Learned estimates of DFT results.

Task: estimate the ML-RPBE result for the (11-21) facet of Sr8IrAg2 (P-3).
Answer: E_ads(H) from RPBE -0.60 eV